Estimated by a model fitted to DFT

TiAl$_3$(001) (I4/mmm)/YScO$_3$(100) (Pnma) junction
functional: ML-r2SCAN+rVV10
remark: this method failed a lab check: work of separation
ideal work of separation: 1.78 J/m²

Hf$_5$Ge$_3$(10-10) (P6$_3$/mcm)/BaTiO$_3$(110) (P4mm) junction
functional: ML-r2SCAN+rVV10
remark: this method failed a lab check: work of separation
ideal work of separation: 2.58 J/m²

ZrNi$_3$(10-10) (P6$_3$/mmc)/CdS(10-10) (P6$_3$mc) junction
functional: ML-r2SCAN+rVV10
remark: this method failed a lab check: work of separation
ideal work of separation: 1.92 J/m²

TiAl$_3$(001) (I4/mmm)/ZrTe(10-10) (P-6m2) junction
functional: ML-r2SCAN+rVV10
ideal work of separation: 1.92 J/m²

In(101) (I4/mmm)/La$_4$Ti$_3$O$_{12}$(0001) (R-3) junction
functional: ML-r2SCAN+rVV10
remark: this method failed a lab check: work of separation
ideal work of separation: 0.67 J/m²

Pnnm FeP2(010) on Pnma Ca2SiO4(010)
functional: ML-r2SCAN+rVV10
ideal work of separation: 0.88 J/m²

FePd(001) (P4/mmm)/HfMo$_2$(100) (Fd-3m) junction
functional: ML-r2SCAN+rVV10
ideal work of separation: 5.17 J/m²

Cu$_3$Al(001) (Pmmn)/Cr$_3$C(011) (Pnma) junction
functional: ML-r2SCAN+rVV10
ideal work of separation: 4 J/m²

NbIr(101) (P4/mmm)/PbBrF(001) (P4/nmm) junction
functional: ML-r2SCAN+rVV10
remark: this method failed a lab check: work of separation
ideal work of separation: 0.9 J/m²

TiGe$_2$(001) (Fddd)/PdCoO$_2$(0001) (R-3m) junction
functional: ML-r2SCAN+rVV10
ideal work of separation: 5.08 J/m²

FePt(001) (P4/mmm)/Hf$_5$Si$_3$(0001) (P6$_3$/mcm) junction
functional: ML-r2SCAN+rVV10
ideal work of separation: 4.45 J/m²

P63/mmc Nb4AlC3(0001) on P-6m2 ZrTe(10-10)
functional: ML-r2SCAN+rVV10
ideal work of separation: 2.26 J/m²